Estimated by a model fitted to DFT

film of VTc(110) on Ba$_3$SiO$_5$(112)
functional: estimated r2SCAN+rVV10
remark: this method failed a lab check: work of separation
work of separation: 0.5 J/m²

film of YPt$_3$(111) on InF$_3$(01-12)
functional: estimated r2SCAN+rVV10
remark: this method failed a lab check: work of separation
work of separation: 1.58 J/m²

film of HfSi$_2$(010) on Ta$_2$Se$_3$(10-1)
functional: estimated r2SCAN+rVV10
work of separation: 1.71 J/m²

film of Ni$_3$Sn$_4$(20-1) on Al$_4$C$_3$(0001)
functional: estimated r2SCAN+rVV10
remark: this method failed a lab check: work of separation
work of separation: 1.28 J/m²

film of Ti$_6$O(0001) on SrCuAs(0001)
functional: estimated r2SCAN+rVV10
remark: this method failed a lab check: work of separation
work of separation: 1.03 J/m²

Cmcm ZrSi(111) on I4/mmm TiAl3(101)
functional: estimated r2SCAN+rVV10
work of separation: 2.59 J/m²

film of NiSi(011) on MgWO$_4$(010)
functional: estimated r2SCAN+rVV10
remark: this method failed a lab check: work of separation
work of separation: 0.93 J/m²

R32 Ni3S2(10-11) on P63/mmc MoS2(0001)
functional: estimated r2SCAN+rVV10
remark: this method failed a lab check: work of separation
work of separation: 0.51 J/m²

film of HfIr$_3$(100) on Co$_2$Si(001)
functional: estimated r2SCAN+rVV10
work of separation: 4.89 J/m²

film of Hf$_2$S(0001) on HfIr$_3$(100)
functional: estimated r2SCAN+rVV10
work of separation: 6.67 J/m²

film of GdGaO$_3$(100) on ZnTiO$_3$(10-14)
functional: estimated r2SCAN+rVV10
work of separation: 2.26 J/m²

R3c BiAlO3(11-20) on Pm-3m Sr3BiN(110)
functional: estimated r2SCAN+rVV10
work of separation: 1.45 J/m²